a-MgYTiOx (Mg:Y:Ti = 70:21:9) by ML-r2SCAN (remark: a learned potential made the glass) -> ΔEf -3.01 eV per atom
a-LaScMgOx (La:Sc:Mg = 59:23:18) by ML-r2SCAN (remark: a learned potential made the glass) -> ΔEf -3.31 eV per atom
amorphous Ge29Se50As21 by ML-r2SCAN+D3 (remark: a learned potential made the glass) -> ΔEf -0.10 eV per atom
a-YSiLaOx (Y:Si:La = 75:20:5) by ML-r2SCAN (remark: a learned potential made the glass) -> ΔEf -3.47 eV per atom
amorphous Si89Mg8Sc3 oxide by ML-r2SCAN (remark: a learned potential made the glass) -> ΔEf -2.93 eV per atom
a-Ga–Ge–As–Te (49 at.% Ga, 8 at.% Ge, 17 at.% As and 26 at.% Te) by ML-r2SCAN+D3 (remark: a learned potential made the glass) -> ΔEf -0.22 eV per atom
a-Ti-Si-O-N (cation ratio Ti:Si = 62:38, N/(N+O) = 0.27) by ML-r2SCAN (remark: a learned potential made the glass) -> ΔEf -2.37 eV per atom
a-Si-Sc-O-N (cation ratio Si:Sc = 95:5, N/(N+O) = 0.4) by ML-r2SCAN (remark: a learned potential made the glass) -> ΔEf -2.10 eV per atom
a-As–Sb–Te–Se (37 at.% As, 7 at.% Sb, 46 at.% Te and 10 at.% Se) by ML-r2SCAN+D3 (remark: a learned potential made the glass) -> ΔEf 0.09 eV per atom
amorphous silicon scandium oxide (Sc/(Si+Sc) = 0.19) by ML-r2SCAN (remark: a learned potential made the glass) -> ΔEf -3.03 eV per atom
amorphous Si18Ga5Se59Te18 by ML-r2SCAN+D3 (remark: a learned potential made the glass) -> ΔEf -0.25 eV per atom
amorphous Si49Mg45Ti6 oxynitride with 25% N by ML-r2SCAN (remark: a learned potential made the glass) -> ΔEf -2.44 eV per atom